Approximate values: calculated results with some random noise added.

Approximate DFT (r2SCAN) predicts the segregation energy per defect for a Σ19(331) grain boundary in Cu with P for its roomy atom, in a 2-fold cell to be -0.37 eV.
Note on a Σ3(111) grain boundary in Mo with its tight atom taken out: segregation energy per defect with approximate r2SCAN (VASP, on a learned potential's structure, cutoff ev: 450, mesh ang: 45, semicore: True) is about -3.27 eV.
Checked the approximate r2SCAN (VASP, on a learned potential's structure, coarse mesh) segregation energy per defect for the S-doped Mo Σ9(114) grain boundary (S replacing Mo at the open site) and got about -1.47 eV.
The approximate r2SCAN (VASP, on a learned potential's structure, cutoff ev: 450, mesh ang: 24) result for the segregation energy per defect of the Σ5(310) Ir GB co-doped with S (interstitial position 1) and N (open substitutional position) in a cell 2 times the base size is about -1.55 eV.
Question: For a Σ3(112) grain boundary in W with F in hole 1 and P in hole 3 and S for its tight atom, in a 3-fold cell, what is the segregation energy per defect in approximate DFT (r2SCAN)? Answer: -1.0 eV.
If you need the segregation energy per defect for a Σ5(310) molybdenum grain boundary with co-segregated oxygen at interstitial position 1, carbon at interstitial position 2 and sulfur at the tight substitutional position, approximate DFT (r2SCAN) gives about -1.72 eV.
Question: For a Ru (10-15) grain boundary with O at interstitial site 2, substitutional C at the loose site and substitutional S at the tight site, what is the segregation energy per defect in approximate DFT (r2SCAN)? Answer: -1.43 eV.
Question: For the Mo Σ9(114) GB doped interstitially with S at site 1 (cell enlarged by a factor of 2), what is the segregation energy per defect in approximate DFT (r2SCAN)? Answer: about -2.76 eV.
In this work, the segregation energy per defect for the Σ3(112) grain boundary of molybdenum with solute O in interstice 3 at the approximate DFT (r2SCAN) level is about -1.4 eV.
Entry for a Σ13(134) grain boundary in Rh with S in hole 3: approximate r2SCAN (Ansatz, on a learned potential's structure, mesh ang: 11.9) segregation energy per defect = about -2.9 eV.
With exchange and correlation described by approximate DFT (r2SCAN), the segregation energy per defect for a (10-12) grain boundary in Ru with O in hole 3 is about -1.00 eV.
The approximate r2SCAN (Ansatz, on a learned potential's structure, mesh ang: 32) value of the segregation energy per defect for a (10-11) grain boundary in Ru with interstitial C at site 3 and substitutional C at the loose site (2-fold supercell) is 0.20 eV.
System: the Cu Σ5(310) grain boundary with S at interstitial site 1; functional: approximate LDA (Quantum ESPRESSO, on a learned potential's structure); segregation energy per defect: about -0.3 eV.
For a Σ3(112) W grain boundary co-doped with H at interstitial position 1 and Si on the large-volume W site (3-fold cell), the segregation energy per defect expected from approximate r2SCAN (Ansatz, on a learned potential's structure, mesh ang: 24, spin orbit: True) is about -0.67 eV.
Using approximate r2SCAN (VASP, on a learned potential's structure, mesh ang: 32), we find that the segregation energy per defect for the Cu Σ5(210) grain boundary with C at interstitial site 1 is -1.01 eV.
